{"formula": "RaW3O10", "sg": "P21/c", "xc": "ML-r2SCAN", "phonon cutoff frequency [1/cm]": 1011}
{"formula": "KDySe2", "sg": "R-3m", "xc": "ML-r²SCAN+rVV10", "phonon cutoff frequency [1/cm]": 211}
{"formula": "BrSe2O5", "sg": "C2/c", "xc": "ML-r²SCAN+rVV10", "phonon cutoff frequency [1/cm]": 893}
{"formula": "Ra3Sr9W8O36", "sg": "C2/c", "xc": "ML-r2SCAN", "phonon cutoff frequency [1/cm]": 887}
{"formula": "CsAs2O6", "sg": "P2/m", "xc": "ML-r2SCAN", "phonon cutoff frequency [1/cm]": 891}
{"formula": "MgZnAs4S8", "sg": "I-4m2", "xc": "ML-r2SCAN", "phonon cutoff frequency [1/cm]": 392}
{"formula": "In5P3S3", "sg": "Pmm2", "xc": "ML-r²SCAN+rVV10", "phonon cutoff frequency [1/cm]": 384}
{"formula": "Tl3TaTe3S", "sg": "R3m", "xc": "ML-r2SCAN", "phonon cutoff frequency [1/cm]": 404}
{"formula": "ZnNb2Si2", "sg": "I4/mmm", "xc": "ML-r2SCAN", "phonon cutoff frequency [1/cm]": 447}
{"formula": "Sm3EuAu4O12", "sg": "Pbcm", "xc": "ML-r2SCAN", "phonon cutoff frequency [1/cm]": 691}
{"formula": "Li3Mn2SbO6", "sg": "C2/m", "xc": "ML-r²SCAN+U", "phonon cutoff frequency [1/cm]": 665}
{"formula": "elpasolite-type (NH4)2NaCrF6", "xc": "ML-r²SCAN+U", "phonon cutoff frequency [1/cm]": 3485}
{"formula": "Co2MoF8", "sg": "C2/m", "xc": "ML-r²SCAN+U", "phonon cutoff frequency [1/cm]": 649}
{"formula": "TlH3F4", "sg": "R-3c", "xc": "ML-r2SCAN", "phonon cutoff frequency [1/cm]": 2926}
{"formula": "MgSn2GeTe4Se", "sg": "R3m", "xc": "ML-r²SCAN+rVV10", "phonon cutoff frequency [1/cm]": 255}
{"formula": "GeIn2Te4", "sg": "R3m", "xc": "ML-r²SCAN+rVV10", "phonon cutoff frequency [1/cm]": 192}